Approximate values from a learned model for known or invented materials

With ML-r2SCAN, we obtain for La$_{2}$Y$_{3}$Tl$_{2}$Cd$_{2}$In (P6$_{3}$/mmc, #194) a B$_{0}$ of 56 GPa.